Surrogate-model predictions

Task: estimate the estimated r2SCAN+rVV10 result for Pm-3m PrMg(110) on Fm-3m Ir(100).
Answer: W_sep 4.41 J/m^2